Calculated results with some random noise added

At the approximate HSE06 level, a nearest-neighbor pair of scandium replacing a silicon atom and beryllium in place of one silicon atom in 4H-SiC (P63mc) (remark: Be_Si–Sc_Si can rearrange into a lower defect) shows a reaction energy gain for Be_Si(0) + Sc_Si(0) → Be_Si–Sc_Si(0) of 0.83 eV.

At the approximate HSE06 level, the Al_Si-Mg_Si complex in α-quartz SiO2 (P3221) (remark: the host may rearrange around Mg_Si(0)) shows a binding energy (positive if they attract) (Al_Si(-1) + Mg_Si(0) → Al_Si–Mg_Si(-1)) of 1.08 eV.

According to approximate HSE06, the nearest-neighbour pair of the H interstitial and a single B vacancy in zinc-blende BAs has a binding energy (Fermi level at mid-gap) of 2.62 eV.

At the approximate HSE06 level, the nearest-neighbour pair of Sb at a site normally held by Ge and O at an interstitial site in diamond-cubic Ge shows a binding energy of the +1 complex of 0.04 eV.

At the approximate HSE06 level, a F_O substitution next to Ga at an In site in c-In2O3 shows a binding energy (positive if they attract) (Fermi level at mid-gap) of 0.28 eV.

According to approximate HSE06, the N_O-Y_Hf complex in HfO2 (Pca21) has a binding energy with the Fermi level at the conduction band's bottom of -0.18 eV.

According to approximate HSE06, a Ge_Al substitution next to a Ge_Al substitution in alpha-Al2O3 has a binding energy for Ge_Al(-1) + Ge_Al(+1) → Ge_Al–Ge_Al(0) of 0.78 eV.

At the approximate HSE06 level, a missing Sb atom beside Zn substituting for Ga in zinc-blende GaSb (F-43m) (remark: the host may rearrange around Zn_Ga–v_Sb(-2); v_Sb(-1) can rearrange into a lower defect; v_Sb can rearrange into a lower defect) shows an equilibrium binding energy at the conduction band's bottom of 0.34 eV.

At the approximate HSE06 level, Cd on Ga's site next to Mg on Ga's site in zinc-blende GaP (F-43m) shows a binding energy associated with Cd_Ga(-1) + Mg_Ga(-1) + h⁺ → Cd_Ga–Mg_Ga(-1) of 0.06 eV.

At the approximate HSE06 level, Nb replacing a Ti atom next to the O vacancy in anatase TiO2 shows an energy gain upon Nb_Ti(+1) + v_O(+2) → Nb_Ti–v_O(+3) of -0.2 eV.

According to approximate HSE06, the F_O-V_Sn complex in romarchite (SnO) has a binding energy (attraction positive) for F_O(+1) + v_Sn(-2) → F_O–v_Sn(-1) of 0.81 eV.

At the approximate HSE06 level, Ge on Si's site next to interstitial Co in diamond cubic Si (Fd-3m) shows a binding energy (positive if they attract) (between neutral defects) of -0.61 eV.

According to approximate HSE06, B on Ga's site next to Mn on Ga's site in alpha-GaN has a pair binding energy (B_Ga(0) + Mn_Ga(0) → B_Ga–Mn_Ga(0)) of -0.38 eV.

At the approximate HSE06 level, O substituting for As paired with the As vacancy in zinc-blende GaAs (F-43m) (remark: the host may rearrange around O_As–v_As(0); O_As–v_As can rearrange into a lower defect; v_As can rearrange into a lower defect) shows a charge-neutral pair binding energy of 1.26 eV.

According to approximate HSE06, Al on Ga's site next to N on O's site in InGaZnO4 (P2/m) (an ordered alloy) has a binding energy associated with Al_Ga(0) + N_O(0) → Al_Ga–N_O(0) of -0.6 eV.

According to approximate HSE06, a complex of Ti in place of one Al atom and substitutional Y on the Al sublattice in wurtzite AlN has a binding energy (attraction positive) for Ti_Al(-1) + Y_Al(0) → Ti_Al–Y_Al(-1) of -0.13 eV.

According to approximate HSE06, the first-neighbour pair formed by the V_As defect and the Sn_In substitutional defect in CuAu-I ordered InGaAs2 (P-4m2) (an ordered alloy) has a binding energy with pair and constituents neutral of 0.22 eV.

At the approximate HSE06 level, a nearest-neighbor pair of substitutional nitrogen on the oxygen sublattice and hafnium at a zirconium site in monoclinic ZrO2 (remark: Hf_Zr–N_O(+5) may not be converged) shows a complex binding energy, Hf_Zr(0) + N_O(+5) → Hf_Zr–N_O(+5) of -0.1 eV.

At the approximate HSE06 level, C on As's site next to a vacancy of As in zinc-blende AlAs shows a binding energy (positive if they attract) (C_As(-1) + v_As(+1) → C_As–v_As(0)) of 0.47 eV.

According to approximate HSE06, a complex of Al substituting for Ge and a V_O vacancy in rutile GeO2 (P42/mnm) has a binding energy (positive if they attract) (Al_Ge(-1) + v_O(+2) → Al_Ge–v_O(+1)) of 0.59 eV.

At the approximate HSE06 level, Si replacing a Hf atom paired with Ti in place of one Hf atom in HfSiO4 (I41/amd) shows a binding energy (positive if they attract) (Si_Hf(0) + Ti_Hf(-1) → Si_Hf–Ti_Hf(-1)) of 0.1 eV.

According to approximate HSE06, Ge at a C site next to a Mg atom occupying a C site in diamond has an energy gain upon Ge_C(0) + Mg_C(0) → Ge_C–Mg_C(0) of 2.08 eV.

At the approximate HSE06 level, zirconium replacing an yttrium atom next to an extra, interstitial oxygen atom in bixbyite Y2O3 shows an association energy for Zr_Y(+1) + O_i(-2) → Zr_Y–O_i(-1) of 0.47 eV.

At the approximate HSE06 level, the Cl_Se-O_Se complex in bulk 2H-WSe2 shows a binding energy, neutral complex from neutral partners of 0.11 eV.